Calculated results with some random noise added

4H-SiC [P63mc], interstitial C next to interstitial F by approximate HSE06 -> binding energy (positive if they attract) (C_i(-1) + F_i(-1) → C_i–F_i(-2)) 0.92 eV
hafnon (hafnium orthosilicate), lanthanum–silicon complex (La_Hf–Si_Hf) by approximate HSE06 -> binding energy (positive if they attract) (La_Hf(-1) + Si_Hf(-1) → La_Hf–Si_Hf(-2)) 0.25 eV
theta-aluminium oxide, aluminum–oxygen divacancy (V_Al–V_O) by approximate HSE06 -> transition level above valence band (+1/0) 0.94 eV
monoclinic indium gallium zinc oxide (InGaZnO4) [P2/m, monoclinic], lithium–silicon complex (Li_Zn–Si_Ga), atomically ordered alloy by approximate HSE06 -> binding energy (positive if they attract) (between neutral defects) 3.31 eV
A-type lanthanum(III) oxide, germanium–germanium complex (Ge_La–Ge_La) by approximate HSE06 -> binding energy (positive if they attract) (Ge_La(+1) + Ge_La(+1) → Ge_La–Ge_La(+2)) -0.38 eV
α-quartz germanium oxide, sulfur hopping between interstitial positions, q = +2 by approximate HSE06 -> migration barrier (in all three dimensions) 1.44 eV
baddeleyite-type hafnium dioxide, tungsten–yttrium complex (W_Hf–Y_Hf) by approximate HSE06 -> binding energy (positive if they attract) (W_Hf(-1) + Y_Hf(-1) → W_Hf–Y_Hf(-2)) -0.05 eV
zinc blende ZnTe, lithium hopping between interstitial positions, q = +1 by approximate r2SCAN -> migration barrier (in all three dimensions) 0.02 eV
bixbyite scandium(III) oxide, nitrogen–silicon complex (N_O–Si_Sc) by approximate HSE06 -> transition level above valence band (+5/+4) 0.32 eV
monoclinic zirconium oxide [P21/c, monoclinic], germanium–yttrium complex (Ge_Zr–Y_Zr) by approximate HSE06 -> transition level above valence band (-1/-3) 4.11 eV
cubic indium sesquioxide, tin–vacancy complex (Sn_In–V_O) by approximate HSE06 -> transition level below conduction band (+3/+1) 0.08 eV
tungstenite (tungsten disulphide) [P63/mmc, hexagonal], sulfur–tungsten divacancy (V_S–V_W) by approximate HSE06 (remark: v_W(-3) may not be converged) -> binding energy (positive if they attract) (Fermi level at the conduction band's bottom) 1.38 eV
rutile stannic oxide, indium–zinc complex (In_Sn–Zn_Sn) by approximate HSE06 (remark: the host may rearrange around In_Sn–Zn_Sn(0); the host may rearrange around In_Sn–Zn_Sn(-1)) -> transition level above valence band (0/-1) 1.06 eV
diamond cubic Si [Fd-3m], Au on Si's site next to Ge on Si's site by approximate HSE06 -> binding energy (positive if they attract) (Fermi level at the valence band's top) -0.06 eV
wurtzite BeO [P63mc], Li on Be's site next to a vacancy of Be by approximate HSE06 (remark: Li_Be–v_Be can rearrange into a lower defect) -> binding energy (positive if they attract) (Li_Be(-1) + v_Be(0) → Li_Be–v_Be(-1)) 0.72 eV
diamond-cubic germanium, vacancy–lithium complex (V_Ge–Li_i) by approximate HSE06 (remark: the atom fills the vacancy) -> transition level above valence band (0/-1) 0.27 eV